Surrogate-model predictions

diamond cubic Si in #227, vanadium interstitial defect next to a vanadium interstitial defect by ML-HSE06 hybrid DFT => binding energy (positive if they attract) (Fermi level at mid-gap) 0.85 eV
4H-SiC in P63mc, B on Si's site next to Sb on C's site by ML-predicted HSE06 hybrid DFT => binding energy (positive if they attract) (Fermi level at the conduction band's bottom) 1.88 eV
β-Si<sub>3</sub>N<sub>4</sub> in #176, Al-Cr pair (Al<sub>Si</sub>–Cr<sub>i</sub>) by ML-predicted HSE06 hybrid DFT => binding energy (positive if they attract) (Al_Si(-1) + Cr_i(+2) → Al_Si–Cr_i(+1)) 1.65 eV
alpha-Al2O3 in R-3c, B on Al's site next to N on O's site by ML-predicted HSE06 hybrid DFT => binding energy (positive if they attract) (B_Al(0) + N_O(+1) → B_Al–N_O(+1)) 1.35 eV